I4̄2m Cu₂ZnSiTe₄(001)/F4̄3m InP(110) heterojunction by ML-r2SCAN+rVV10 with HSE06 band edges -> ΔEv (Cu₂ZnSiTe₄ relative to InP) 0.80 eV
glassy As₂₃Sb₂₀B₁₆Se₄₁ by ML-r2SCAN with HSE06's shift (remark: a learned potential made the glass; this method failed a lab check) -> predicted Tauc gap 1.17 eV
WNi₁₄Rh (Amm2, #38) by ML-DFT (r2SCAN) -> formation energy per atom 0.03 eV per atom
(112̄3) La₂V₅Sb₃ surface (R3m, #160) by ML-r2SCAN+rVV10 -> surface energy 1.30 J m-2